Surrogate-model predictions

Crystal & Theory & Remark & Ideal work of separation [J/m2] \\
\hline
tetragonal TlInTe$_2$(100)/X$_1$-La$_2$SiO$_5$(010) interface & ML-predicted r²SCAN+rVV10 & - & 0.48 \\
hexagonal Ho(0001)/tetragonal NbAs(001) interface & ML-predicted r²SCAN+rVV10 & - & 3.81 \\
C49 ZrSi$_2$(010)/tetragonal AgLaOS(001) interface & ML-predicted r²SCAN+rVV10 & this method failed a lab check: work of separation & 2.41 \\
hexagonal Co(0001)/cubic LaPb$_3$(100) interface & ML-predicted r²SCAN+rVV10 & - & 2.53 \\
Fm-3m CoSi2(111) on P-3m1 SrMg2N2(0001) & ML-predicted r²SCAN+rVV10 & this method failed a lab check: work of separation & 2.25 \\
cubic YH$_2$(110)/hexagonal PdTe(10$\bar{1}$0) interface & ML-predicted r²SCAN+rVV10 & - & 1.78 \\
rock-salt InTe(110)/trigonal MgI$_2$(01$\bar{1}$1) interface & ML-predicted r²SCAN+rVV10 & this method failed a lab check: work of separation & 0.25 \\
cubic HfN(100)/cubic LiZn(111) interface & ML-predicted r²SCAN+rVV10 & - & 1.51 \\
I4/mmm TiH2(101) on Cmcm ZrGe2(010) & ML-predicted r²SCAN+rVV10 & - & 2.5 \\
cubic Si(110)/tetragonal BaSrTi$_2$O$_6$(100) [perovskite (110)] interface & ML-predicted r²SCAN+rVV10 & - & 1.77 \\
trigonal TiSe$_2$(0001)/monoclinic CuAl(001) interface & ML-predicted r²SCAN+rVV10 & - & 1.18 \\
P-3m1 PdTe2(0001) on P-31m InSiTe3(0001) & ML-predicted r²SCAN+rVV10 & this method failed a lab check: work of separation & 0.45 \\
I4/mcm CuAl2(110) on Fddd TiGe2(111) & ML-predicted r²SCAN+rVV10 & - & 1.97 \\
orthorhombic Cu$_3$Sn(021)/δ-Ni$_2$Si(101) interface & ML-predicted r²SCAN+rVV10 & - & 2.82 \\
P-3m1 TiSe2(0001) on Cmm2 V2MoO8(010) & ML-predicted r²SCAN+rVV10 & this method failed a lab check: work of separation & 0.29 \\
P4/mmm TaRu(111) on Fm-3m Pd(100) & ML-predicted r²SCAN+rVV10 & - & 4.89 \\
cubic Fe(100)/cubic CaF$_2$(111) interface & ML-predicted r²SCAN+rVV10 & this method failed a lab check: work of separation & 0.49 \\
TaSi$_2$(10$\bar{1}$1) with a Ti(0001) overlayer & ML-predicted r²SCAN+rVV10 & this method has passed no lab check, and failed one on pairs that react & 4.3 \\
Os(0001) on TiSi2(111) (C49 structure) & ML-predicted r²SCAN+rVV10 & this method has passed no lab check, and failed one on pairs that react & 4.14 \\
tetragonal TiAl(001)/rhombohedral LaCuO$_3$(01$\bar{1}$2) interface & ML-predicted r²SCAN+rVV10 & - & 9.42 \\
C49 ZrSi$_2$(001)/cubic Cu$_3$NbS$_4$(100) interface & ML-predicted r²SCAN+rVV10 & this method failed a lab check: work of separation & 1.27 \\
rutile IrO$_2$(100)/rhombohedral ZnSnF$_6$(01$\bar{1}$2) interface & ML-predicted r²SCAN+rVV10 & this method failed a lab check: work of separation & 1.27 \\
I4/mmm Ba4Sb2O(001) on P63mc GaN(10-10) & ML-predicted r²SCAN+rVV10 & - & 1.5 \\
orthorhombic Nb$_3$B$_4$(001)/cubic Xe(111) interface & ML-predicted r²SCAN+rVV10 & this method failed a lab check: work of separation & 0.33 \\
B2 HoMg(100)/L12 NbIr$_3$(110) interface & ML-predicted r²SCAN+rVV10 & - & 4.81 \\
trigonal Ti$_2$O(0001)/cubic TiN(100) interface & ML-predicted r²SCAN+rVV10 & - & 3.13 \\
WC-type ZrTe(10$\bar{1}$0)/hexagonal HfB$_2$(0001) interface & ML-predicted r²SCAN+rVV10 & - & 2.63 \\
cubic LaRh$_2$(110)/monoclinic Pt$_3$Si(10$\bar{1}$) interface & ML-predicted r²SCAN+rVV10 & - & 4.09 \\
hexagonal YGa$_2$(10$\bar{1}$1)/cubic Mg$_3$NF$_3$(100) interface & ML-predicted r²SCAN+rVV10 & this method failed a lab check: work of separation & 0.76 \\
orthorhombic BiTi$_8$O$_7$(010)/antifluorite Ir$_2$P(100) interface & ML-predicted r²SCAN+rVV10 & - & 3.83 \\
Pa-3 PtP2(100) on P-43m Cu3VSe4(100) & ML-predicted r²SCAN+rVV10 & - & 0.97 \\
cubic RhSi(100)/tetragonal BaTiO$_3$(100) interface & ML-predicted r²SCAN+rVV10 & this method failed a lab check: work of separation & 1.56 \\